# Machine-learning estimates for possibly hypothetical materials (not simulated directly)

Calculations on the AlGaAs (50% Al)/AlAsP (31.25% P) interface grown on GaAs(001) with ML-HSE06+SOC (remark: this method failed a lab check) yield a VBM of Al0.5Ga0.5As relative to AlAs0.6875P0.3125 of 0.41 eV.
With ML-r²SCAN+rVV10, we obtain for a-In0.65Ga0.24Si0.11O1.555 (remark: a learned potential made the glass) a density of 6.03 g/cc.
Calculations on BiCl4Cs [C2/c, no. 15] with ML-r²SCAN+rVV10 yield a formation energy of -1.64 eV/atom.
Calculations on CuKP2Se6 [P-31c, no. 163] with ML-r²SCAN+rVV10 yield a hole effective mass mp* of 3.03 m₀.